# Output of a DFT surrogate for known or invented materials (not first-principles results)

| crystal | method | remark | valence band discontinuity ΔE_v (positive if higher in the first layer) [eV] |
|---|---|---|---|
| Si1−xGex (x = 0.78125)/Si0.4375Ge0.46875Sn0.09375 on Si(001) | ML-HSE06 with spin–orbit coupling | this method failed a lab check | 0.00 |
| InxGa1−xAs (x = 0.5625)/In0.3125Al0.6875As0.125P0.875 on In0.25Al0.75As(001) | ML-HSE06 with spin–orbit coupling | this method failed a lab check | 0.71 |
| Zn0.25Mg0.75S0.8125Se0.1875/Si1−xGex (x = 0.34375) on Si(001) | ML-HSE06 with spin–orbit coupling | this method failed a lab check | -1.98 |
| Al0.625Ga0.375P0.375Sb0.625/GaAs1−xPx (x = 0.1875) on InP(110) | ML-HSE06 with spin–orbit coupling | this method failed a lab check | 0.05 |
| In0.25Al0.4375Ga0.3125N/Mg0.1875Cd0.1875Zn0.625O on ZnO(10−10) | ML-HSE06 with spin–orbit coupling | this method failed a lab check | -0.01 |
| Al0.75Ga0.25As0.4375P0.5625/In0.75Al0.25As0.25P0.75 on Al0.75Ga0.25Sb(001) | ML-HSE06 with spin–orbit coupling | this method failed a lab check | 0.10 |
| In0.5Al0.0625Ga0.4375As/In0.6875Ga0.3125As0.5P0.5 on InP(001) | ML-HSE06 with spin–orbit coupling | this method failed a lab check | 0.15 |
| GaAs1−xSbx (x = 0.3125)/InxAl1−xAs (x = 0.25) on InP(001) | ML-HSE06 with spin–orbit coupling | this method failed a lab check | 0.68 |
| GaSb/InxGa1−xAs (x = 0.125) on Si0.03Ge0.97(001) | ML-HSE06 with spin–orbit coupling | this method failed a lab check | 1.09 |
| GaAs1−xPx (x = 0.4375)/Si1−xGex (x = 0.53125) on Si0.25Ge0.75(001) | ML-HSE06 with spin–orbit coupling | this method failed a lab check | -0.32 |
| InxAl1−xAs (x = 0.125)/AlP on In0.6875Ga0.3125P(001) | ML-HSE06 with spin–orbit coupling | this method failed a lab check | 0.34 |
| In0.6875Al0.3125As0.9375Sb0.0625/GaSb on GaSb(001) | ML-HSE06 with spin–orbit coupling | this method failed a lab check | -0.57 |
| InxGa1−xSb (x = 0.125)/Zn0.25Cd0.125Mg0.625Se on InAs(001) | ML-HSE06 with spin–orbit coupling | this method failed a lab check | 1.97 |
| Ge1−xSnx (x = 0.0625)/Al0.1875Ga0.8125P0.5Sb0.5 on GaAs(001) | ML-HSE06 with spin–orbit coupling | this method failed a lab check | 0.42 |
| In0.125Al0.3125Ga0.5625Sb/InAs0.5Sb0.5 on GaSb(001) | ML-HSE06 with spin–orbit coupling | this method failed a lab check | 0.03 |
| InP/In0.25Al0.25Ga0.5Sb on In0.9375Al0.0625P(001) | ML-HSE06 with spin–orbit coupling | this method failed a lab check | -1.30 |
| AlAs0.625P0.375/MgS on GaAs(001) | ML-HSE06 with spin–orbit coupling | this method failed a lab check | 2.14 |
| InxAl1−xSb (x = 0.125)/GaSb on InP(001) | ML-HSE06 with spin–orbit coupling | this method failed a lab check | -0.35 |
| HgxCd1−xS (x = 0.375)/HgxMg1−xS (x = 0.6875) on Hg0.375Cd0.625S(001) | ML-HSE06 with spin–orbit coupling | this method failed a lab check | -0.03 |
| ZnSe0.25Te0.75/In0.25Al0.75As on InP(001) | ML-HSE06 with spin–orbit coupling | this method failed a lab check | 0.20 |
| Ge/In0.5625Ga0.4375As0.0625P0.9375 on Ge(110) | ML-HSE06 with spin–orbit coupling | this method failed a lab check | 0.90 |
| GaAs1−xPx (x = 0.6875)/GaP1−xSbx (x = 0.125) on GaAs(001) | ML-HSE06 with spin–orbit coupling | this method failed a lab check | -0.11 |
| MgTe/HgS on CdTe(110) | ML-HSE06 with spin–orbit coupling | this method failed a lab check | -0.43 |
| Si0.3125Ge0.6875/InSb on Si0.75Ge0.25(001) | ML-HSE06 with spin–orbit coupling | this method failed a lab check | -1.05 |